Rough figures, taken from calculations and perturbed at random.

With exchange and correlation described by approximate r2SCAN+rVV10, the unrelaxed work of adhesion for a Mg (0001) contact to MoTe2 monolayer is about 0.3 J/m^2.
For reference, the approximate r2SCAN+rVV10 unrelaxed work of adhesion for a TaSe2 contact to HfSe2 monolayer is 0.17 J/m^2.
Using approximate r2SCAN+rVV10, we find that the unrelaxed work of adhesion for monolayer WSe2 on W(110) is 1.3 J/m^2.
Approximate r2SCAN meta-GGA | ZrO2 with a largely disordered Mo3Ca overlayer, interfacial oxygen 7 nm⁻² (remark: a learned potential made the glass) | unrelaxed W_sep | about 3.72 J/m^2
The short answer is that the approximate r2SCAN meta-GGA unrelaxed W_sep for Bi3Ir on amorphous Al2O3 (remark: a learned potential made the glass) is about 0.68 J/m^2.
